Estimated by a model fitted to DFT

{"formula": "trigonal Ti3O(10-10)/C54 RuAl2(001) stack", "xc": "ML-predicted r2SCAN+rVV10", "remark": "this method failed a lab check: work of separation", "work of separation per unit area [J m⁻²]": 3}
{"formula": "La(001) on Sc-ended ScB2(0001) (aluminium diboride structure)", "xc": "ML-predicted r2SCAN+rVV10", "remark": "this method has passed no lab check, and failed one on pairs that react", "interface separation energy [J m⁻²]": 1.9}
{"formula": "hexagonal PtSb(10-10)/orthorhombic LaScO3(100) stack", "xc": "ML-predicted r2SCAN+rVV10", "remark": "this method failed a lab check: work of separation", "work of separation per unit area [J m⁻²]": 0.7}
{"formula": "I41md NbAs(001) on Pm-3m Ti3AlC(111)", "xc": "ML-predicted r2SCAN+rVV10", "work of separation per unit area [J m⁻²]": 4.1}
{"formula": "Pnma Ni2Si(001) on Ama2 Sr2SnS4(010)", "xc": "ML-predicted r2SCAN+rVV10", "remark": "this method failed a lab check: work of separation", "work of separation per unit area [J m⁻²]": 1}
{"formula": "cubic AgBr(110)/cubic CdS(100) stack", "xc": "ML-predicted r2SCAN+rVV10", "work of separation per unit area [J m⁻²]": 0.8}
{"formula": "interface between Pt(111) and SrVO3(110)", "xc": "ML-predicted r2SCAN+rVV10", "remark": "this method has passed no lab check, and failed one on pairs that react", "interface separation energy [J m⁻²]": 1.3}
{"formula": "Sr(001) on Sr-ended SrVO3(001) (cubic perovskite structure)", "xc": "ML-predicted r2SCAN+rVV10", "remark": "this method has passed no lab check, and failed one on pairs that react", "interface separation energy [J m⁻²]": 0.9}
{"formula": "Cmc21 MoP2(010) on R-3c Cr2O3(10-11)", "xc": "ML-predicted r2SCAN+rVV10", "remark": "this method failed a lab check: work of separation", "work of separation per unit area [J m⁻²]": 1.5}
{"formula": "tetragonal Mn2Au(110)/body-centered cubic K(110) stack", "xc": "ML-predicted r2SCAN+rVV10", "work of separation per unit area [J m⁻²]": 0.9}
{"formula": "Pm-3n Mo3Ge(110) on Fm-3m Pd(110)", "xc": "ML-predicted r2SCAN+rVV10", "work of separation per unit area [J m⁻²]": 5.5}
{"formula": "cubic HfRu(111)/trigonal MgBe2N2(0001) stack", "xc": "ML-predicted r2SCAN+rVV10", "remark": "this method failed a lab check: work of separation", "work of separation per unit area [J m⁻²]": 1.7}